Task: estimate the ML-DFT (r2SCAN) result for trigonal InGePO₆ [P312].
Answer: total (electronic + ionic) dielectric constant 11.4

Q: What does ML-r2SCAN+U, with HSE06's ε∞ give for rhombohedral Ru₃ErO₉ [R3̄m]?
A: The total (electronic + ionic) dielectric constant is 33.1.

Q: What does ML-r2SCAN, with HSE06's ε∞ give for MgInAlS4 [I-4]?
A: The total (electronic + ionic) dielectric constant is 7.3.

Q: What does ML-r2SCAN and r2SCAN+rVV10 give for monoclinic In₂Ag₂Se₃S [C2]?
A: The total (electronic + ionic) dielectric constant is 10.8.

Q: What does ML-DFT (r2SCAN) give for trigonal TaTlTeO₆ [P312]?
A: The total (electronic + ionic) dielectric constant is 17.7.

Task: estimate the ML-DFT (r2SCAN) result for tetragonal TaAlCaSrO₆ [I4̄].
Answer: total (electronic + ionic) dielectric constant 27.4

Task: estimate the ML-DFT (r2SCAN) result for Pb6GeO8 [P63mc].
Answer: total (electronic + ionic) dielectric constant 15.4

Q: What does ML-PBE0 give for cubic calcium difluoride (CaF₂) [Fm3̄m]?
A: The total (electronic + ionic) dielectric constant is 7.6.

Q: What does ML-r2SCAN and r2SCAN+rVV10 give for cubic Sr₄GeP₄ [P4̄3n]?
A: The total (electronic + ionic) dielectric constant is 14.7.

Q: What does ML-r2SCAN and HSE06 give for tetragonal ZnAlNbCaLi₂O₇ [I4̄]?
A: The total (electronic + ionic) dielectric constant is 17.5.

Task: estimate the ML-DFT (r2SCAN) result for orthorhombic TaCu₂KSe₄ [Ama2].
Answer: total (electronic + ionic) dielectric constant 9.4

Q: What does ML-DFT (r2SCAN) give for monoclinic La₂O₄ [C2/m]?
A: The total (electronic + ionic) dielectric constant is 15.2.

Q: What does ML-r2SCAN+U+rVV10 and HSE06 give for NaCaVF6 [P42nm]?
A: The total (electronic + ionic) dielectric constant is 5.92.

Q: What does ML-DFT (r2SCAN) give for tetragonal Ca₃SbO₈ [I4̄2m]?
A: The total (electronic + ionic) dielectric constant is 13.7.

Q: What does ML-DFT (r2SCAN) give for tetragonal YAlAs₂O₈ [I4̄m2]?
A: The total (electronic + ionic) dielectric constant is 11.1.

Task: estimate the ML-r2SCAN+rVV10 and HSE06 result for triclinic CoZr₄H₈N₆S₄ [P1̄].
Answer: total (electronic + ionic) dielectric constant 11.7